Estimates, from a fitted model

Columns: ML-estimated bulk modulus [gigapascals]; ML-estimated enthalpy of formation from the elements [eV/atom]; ML-estimated Young modulus [GPa]; ML-estimated volume per atom V₀ [Å³]; ML-estimated Debye temperature Θ_D [kelvin]
BO2: 15.8 -1.97 35.1 12.29 374
Gd0.5Ho0.5Pd3B0.35: 148 -0.83 140 16.15 263
Ag3Ta2Au: 160 0.06 163 16.95 241
EuGeO3: 129 -2.65 160 13.37 426
Y2Zn2Cu5O10: 126 -1.84 127 12.11 403
In8SbAs6.93Zn0.07: 58 -0.26 67 28.6 237
Ca3Fe2O6: 139 -2.61 148 12.43 474
LaOs4Si12: 185 -0.43 268 15.00 495
Sr2MgMn6As6: 48.8 -0.70 78 22.3 275
ScTa: 102 -0.01 117 20.7 256
Ta0.95Cr0.05C0.99: 344 -0.70 500 10.98 584
SrTi3TeS6: 47.5 -1.54 68 21.4 293
LaCoFe: 75 -0.07 55 18.34 199
Al0.1Ga0.9N: 200 -0.81 276 11.42 638
Mg0.3Fe2.7O4: 183 -1.82 178 10.50 557
Mg3B2Br2O11: 53 -1.76 78 12.46 430
Ti0.53V0.47: 121 -0.02 78 15.74 274
SmErO3: 153 -3.86 189 14.22 400
Tl1.93Cd0.07Mn2O7: 206 -1.45 177 11.12 381
Fe0.95Mn0.1Te (P4/nmm): 30.6 -0.16 46.6 22.1 184
Tm4Sc6Ge4O23: 151 -3.33 187 12.38 500
NdSiNi: 107 -0.77 104 19.24 268
AgFeCr4O8 (F-43m): 176 -2.03 166 10.81 493
Ba3Lu2TeO9: 146 -3.09 200 14.84 424
Er2Si4Sb6C: 61 -0.30 86 23.8 255
Ge3B2N6: 143 -0.50 236 11.29 659
SbSe: 39.8 -0.23 45.7 27.4 191
LiBaNi2F7: 62 -2.94 83 12.31 379
MgSi3N2O4: 120 -2.53 187 11.77 751
Pd4O: 170 -0.18 120 13.42 250
CoPV: 205 -0.79 308 11.57 596
Cu3Ba2FeGeO8: 92 -1.85 108 13.69 350